Estimates, from a fitted model

Table. ML-estimated bulk modulus [GPa].
BeSr2As2 50
Mg2Ce 38
Ti4CoRh3 180
MgSb4 37
ZrMoGd 77
CaMg3AsP12 54
Pb5Cu6 65
Si0.09Rh0.91 260
CoH 200
Ba0.84La0.16FeO2.833 130
Au2SrC4N4 22
Hf0.8Zr0.2 100
Pt3Sb 200
Er12Sb4.01In0.99 62
CrGeMo (P-62m, hexagonal) 190
IrLi2F6 47